Estimated by a model fitted to DFT

## I4/mmm In(001) on Pm-3m ScRh3(110)
estimated r²SCAN+rVV10 results
ideal work of separation: 3.4 J/m^2

## AuSn (10-10) grown on Lu (10-10)
estimated r²SCAN+rVV10 results
ideal work of separation: 2.9 J/m^2